Surrogate-model predictions

ML-r²SCAN+rVV10 predicts that NiAl(110) [Pm-3m] deposited on YGa2(0001) [P6/mmm] has a work per unit area to separate the interface into two free surfaces of 2.69 J/m^2.
ML-r²SCAN+rVV10 gives BaAg2(011) [Imma] deposited on TiSi2(021) [Cmcm] a work per unit area to separate the interface into two free surfaces of 1.49 J/m^2.
ML-r²SCAN+rVV10 gives YSi2(001) [I4_1/amd] deposited on Hf2S(0001) [P6_3/mmc] a work per unit area to separate the interface into two free surfaces of 3.84 J/m^2.
ML-r²SCAN+rVV10 predicts that FePd(001) [P4/mmm] deposited on BaTiO3(100) [Amm2] (remark: this method failed a lab check: work of separation) has a work per unit area to separate the interface into two free surfaces of 2.68 J/m^2.
ML-r²SCAN+rVV10 gives NbGe2(10-11) [P6_222] deposited on Mo5Si3(101) [I4/mcm] a work per unit area to separate the interface into two free surfaces of 3.24 J/m^2.
ML-r²SCAN+rVV10 gives Fm-3m Rh(110) on P-3m1 MgBr2(0001) (remark: this method failed a lab check: work of separation) a work per unit area to separate the interface into two free surfaces of 0.48 J/m^2.
ML-r²SCAN+rVV10 gives TiRu(110) [Pm-3m] deposited on V3B4(001) [Immm] a work per unit area to separate the interface into two free surfaces of 4.96 J/m^2.
ML-r²SCAN+rVV10 predicts that VH2(111) [Fm-3m] deposited on KBr(110) [Fm-3m] (remark: this method failed a lab check: work of separation) has a work per unit area to separate the interface into two free surfaces of 0.25 J/m^2.